Estimated by a model fitted to DFT

Ni3B (010)/MgGeP2 (101) was studied in surrogate r2SCAN+rVV10 (remark: this method failed a lab check: work of separation), where its work of separation W_sep equals 3.62 J/m².
Within surrogate r2SCAN+rVV10, P63/mmc Tb(0001) on Pm-3m VTc(110) is found to have a work of separation W_sep of 3.58 J/m².
Within surrogate r2SCAN+rVV10, Bi (0001)/W2C (010) is found to have a work of separation W_sep of 1.92 J/m².
Within surrogate r2SCAN+rVV10, YMg (100)/Mo3B2 (100) is found to have a work of separation W_sep of 3.38 J/m².
YNi2 (111)/TbZn (110) was studied in surrogate r2SCAN+rVV10, where its work of separation W_sep equals 2.67 J/m².
AuZn (110)/ZnSe (100) was studied in surrogate r2SCAN+rVV10 (remark: this method failed a lab check: work of separation), where its work of separation W_sep equals 1.01 J/m².
PrOBr (001)/Li3Sb (100) was studied in surrogate r2SCAN+rVV10, where its work of separation W_sep equals 0.3 J/m².
Within surrogate r2SCAN+rVV10, P6322 BaAl2O4(0001) on R-3 ZnGeO3(0001) is found to have a work of separation W_sep of 2.59 J/m².